However they are worded, all statements below give machine-learned estimates of the named method's results, not calculations or measurements. Some random noise has been added.

Property: neutral-pair binding energy (positive when the pair is more stable than its separate neutral parts); system: a pair of adjacent defects in rutile GeO2 comprising F substituting for O and C at a site normally held by O; estimated HSE06 value: about 2.1 eV.
The estimated HSE06 functional places the defect binding energy (pair and separate parts all uncharged, positive means bound) for the first-neighbour pair formed by a single O atom replacing As and a single Mn atom replacing In in InGaAs2 (P-4m2) at 0.2 eV.
The defect-defect binding energy for AlAs in which the As monovacancy has captured the H interstitial (remark: all defects neutral), according to estimated HSE06, is 2.8 eV.
Turning to the first-neighbour pair formed by an extra Ni atom on the monolayer and a single W vacancy in monolayer WSe2, the estimated HSE06 pair binding energy (energy of the isolated neutral defects minus that of the neutral pair) amounts to about 3.86 eV.
